Estimates for ideal, clean interfaces

{"formula": "Fd-3m LuRh2(111) on Fd-3m LaMg2(100)", "xc": "estimated r2SCAN+rVV10", "separation work [J/m2]": 3.48}
{"formula": "GaN(110) (F4̄3m) with a TiO(001) (C2/m) overlayer", "xc": "estimated r2SCAN+rVV10", "remark": "this method failed a lab check: work of separation", "separation work [J/m2]": 2.83}